A machine-learned model estimated all of the following values to approximate the stated functional; they are not calculations or measurements. Some random noise has been added.

Q: What is the surrogate HSE06 pair dissociation energy (energy needed to split the neutral pair into isolated neutral defects) for Cu at a site normally held by Si and Ag at a site normally held by Si on neighbouring sites in SiGe? A: 0.2 eV.
For Mg(0001) bonded to B-ended aluminium diboride-type MgB2(0001) with F at a dose of 1.1e15 cm^-2 in between (remark: not checked against measurements), surrogate r2SCAN gives the relaxed work of separation as about 3.75 J/m².
The surrogate HSE06 prediction for the binding energy of an extra O atom between lattice sites adjacent to a single W atom replacing Si in Si (remark: all defects neutral) is 0.2 eV.
Next is ScGe on SiGe(110) with a single C interstitial at the interface (remark: an idealized interface), where surrogate r2SCAN puts the dopant segregation energy (best interface site relative to the semiconductor interior, negative if the interface is preferred) at -1.8 eV.
Entry for one Li atom in place of a host Mo atom paired with a single Zr adatom at nearest-neighbour distance in monolayer MoSe2: surrogate HSE06 binding energy (energy released when two neutral defects form a neutral pair) = 5.8 eV.
Next is a dopant-vacancy complex of composition P3V in silicon with one W atom in an interstitial position attached, where surrogate HSE06 puts the neutral-interstitial binding energy at 2.5 eV.
For Sb at a site normally held by Ge adjacent to Sr occupying one Ge site in germanium, surrogate HSE06 gives the pair binding energy (neutral charge states, negative if unbound) as about 1.61 eV.
For a defect pair in BN (P63/mmc) with the Au_B substitutional defect next to the N monovacancy, we find the surrogate HSE06 pair binding energy (energy of the isolated neutral defects minus that of the neutral pair) to be about 8.8 eV.
For the pair binding energy (neutral charge states, negative if unbound) of the Ca-on-Si substitution next to Cl at an interstitial site in Si, surrogate HSE06 yields 2.36 eV.
Question: For an interface between RuO2 and Ge(001) containing an interstitial vanadium atom (remark: an idealized interface), what is the segregation energy per atom (most stable interface position minus a position inside the semiconductor) in surrogate r2SCAN? Answer: -6.3 eV.
Going by surrogate r2SCAN, the segregation energy (negative when the best interface site is more stable than a site inside the semiconductor) for a single S atom replacing Si at the interface that SiGe(001) forms with YGe (remark: an idealized interface) should be -3.0 eV.
The relaxed separation work obtained with surrogate r2SCAN for an interface holding B at a coverage of 1/3 ML between Ta(110) and Sc2O3(110) (bixbyite structure) (remark: not checked against measurements) is 1.6 J/m2.
Method: surrogate HSE06; property: complex binding energy (sum of the two neutral formation energies minus that of the neutral pair); structure: the first-neighbour pair formed by Sr occupying one In site and Te at a site normally held by O in In2O3; value: about 1.29 eV.
The relaxed separation work (lower of the values for leaving the impurity on the film or on the substrate) obtained with surrogate r2SCAN for Au(001) on Al-ended 211 MAX-type Nb2AlC(0001) with a sheet density of 3.0e14 Cl atoms per cm² where the two meet (remark: not checked against measurements) is 1.6 J/m².
With the surrogate HSE06 functional, the total binding energy (energy released on assembling the neutral cluster from isolated neutral defects) for a cluster of two Se and one Mg substituted next to a vacancy in Si (Fd-3m) works out to 7.8 eV.
